Machine-learning estimates, not calculations

P63/mmc Hf(0001) on Fm-3m Co2MnGe(110) by ML-estimated r2SCAN+rVV10 -> work of separation 4.48 J/m²
hexagonal MoN(112̄0)/L12 ScRh₃(111) by ML-estimated r2SCAN+rVV10 -> work of separation 4.32 J/m²
cubic ZnS(110)/rhombohedral BaNiF₆(101̄0) by ML-estimated r2SCAN+rVV10 -> work of separation 0.28 J/m²
I4/mmm TiGa3(001) on Fm-3m Co2MnSn(111) by ML-estimated r2SCAN+rVV10 -> work of separation 4.05 J/m²
Pnma Ni2Si(001) on R3m Sb2TeSe2(0001) by ML-estimated r2SCAN+rVV10 (remark: this method failed a lab check: work of separation) -> work of separation 1.22 J/m²
β′-NbRu(101)/rhombohedral NdAlO₃(101̄4) by ML-estimated r2SCAN+rVV10 (remark: this method failed a lab check: work of separation) -> work of separation 2.54 J/m²
rhombohedral Y₂C(101̄4)/cubic LuRh₂(110) by ML-estimated r2SCAN+rVV10 -> work of separation 3.35 J/m²
trigonal Ta₂C(011̄1)/tetragonal Ba₂ZrO₄(110) by ML-estimated r2SCAN+rVV10 (remark: this method failed a lab check: work of separation) -> work of separation 1.69 J/m²
cubic TiRu(100)/tetragonal TaMoN(001) by ML-estimated r2SCAN+rVV10 -> work of separation 4.2 J/m²
hexagonal Pm(0001)/face-centered cubic Ni(100) by ML-estimated r2SCAN+rVV10 -> work of separation 3.8 J/m²
TiO₂(100) [P4₂/mnm]/chalcopyrite CuAlTe₂(001) by ML-estimated r2SCAN+rVV10 -> work of separation 0.21 J/m²
monoclinic Ni₃Sn₄(100)/orthorhombic CaTiO₃(010) by ML-estimated r2SCAN+rVV10 (remark: this method failed a lab check: work of separation) -> work of separation 1.34 J/m²
monoclinic TiS₃(001)/tetragonal LiOH(001) by ML-estimated r2SCAN+rVV10 -> work of separation 0.2 J/m²
C2/m TaSb2(10-1) on R-3m AgScO2(0001) by ML-estimated r2SCAN+rVV10 (remark: this method failed a lab check: work of separation) -> work of separation 1.43 J/m²
α-Th(111)/monoclinic Ta₆S(100) by ML-estimated r2SCAN+rVV10 -> work of separation 2.94 J/m²
hexagonal TaB₂(101̄1)/fcc Pt(100) by ML-estimated r2SCAN+rVV10 -> work of separation 4.73 J/m²